Ga4 La2 Pd3 in P-4m2, tetragonal
functional: ML-DFT (r2SCAN)
intraband plasma frequency: 3.80 eV

In4 S9 Sc2 in I-42d, tetragonal
functional: ML-DFT (r2SCAN)
electron effective mass m*: 0.97 m_0

amorphous Te15As11Se74
functional: an ML model of a learned potential
mass density (ρ): 4.46 g/cm^3

Hf10 Rh9 Sc5 Zn6 in P1, triclinic
functional: ML-DFT (r2SCAN)
incompressibility: 132 GPa

Br2 C32 Cu1 K28 N4 O2 in P-1, triclinic
functional: ML-r2SCAN+rVV10
formation enthalpy: -0.25 eV atom⁻¹

MgF2(100)/Cu3Au(111) interface
functional: ML-r2SCAN+rVV10 with HSE06 band edges
Φ_Bn: 2.90 eV

Hg2 Rh7 Sr3 (110) surface in P4/mmm, tetragonal
functional: ML-DFT (r2SCAN)
WF: 3.38 eV

Fd-3m Gd2Ti2O7(110) on Pcca BiGaO3(001)
functional: ML-r2SCAN+rVV10
remark: this method failed a lab check
work of separation: 1.07 J/m^2